According to ML-hybrid DFT (HSE06), Sr$_{2}$SiS$_{4}$ (space group P2$_{1}$/c, monoclinic) has an estimated E$_{g}$ (direct) of 4.20 eV. According to ML-hybrid DFT (HSE06), RbAsTe$_{2}$ (space group C2/c, monoclinic) has an estimated E$_{g}$ (direct) of 1.56 eV. At the ML-DFT (r2SCAN) level, PbPd2TiO5 (space group P3m1) shows an estimated E$_{g}$ (direct) of 0.78 eV. According to ML-DFT (r2SCAN), PaZn$_{2}$Tl$_{3}$S$_{6}$ (space group C2/m, monoclinic) has an estimated E$_{g}$ (direct) of 1.62 eV. According to ML-hybrid DFT (HSE06), CrSiSe3 (space group P21/m) has an estimated E$_{g}$ (direct) of 1.02 eV. According to ML-hybrid DFT (HSE06), UYBa$_{2}$O$_{6}$ (space group I4/m, tetragonal) has an estimated E$_{g}$ (direct) of 4.05 eV. At the ML-hybrid DFT (HSE06) level, MgCaAsH (space group P4/nmm, tetragonal) shows an estimated E$_{g}$ (direct) of 2.17 eV. According to ML-hybrid DFT (HSE06), Sr$_{9}$O$_{2}$F$_{14}$ (space group P4$_{2}$/m, tetragonal) has an estimated E$_{g}$ (direct) of 5.82 eV. At the ML-hybrid DFT (HSE06) level, HfSc$_{4}$Zn$_{3}$Ag$_{8}$F$_{28}$ (space group P1, triclinic) shows an estimated E$_{g}$ (direct) of 2.71 eV. At the ML-hybrid DFT (HSE06) level, C$_{14}$H$_{14}$ClNO (space group P$\bar{1}$, triclinic) shows an estimated E$_{g}$ (direct) of 3.73 eV. According to ML-hybrid DFT (HSE06), Ga$_{5}$CdScSb$_{4}$S$_{4}$ (space group Cmm2, orthorhombic) has an estimated E$_{g}$ (direct) of 1.28 eV. At the ML-hybrid DFT (HSE06) level, MgZnSb4 (space group F222) shows an estimated E$_{g}$ (direct) of 1.00 eV.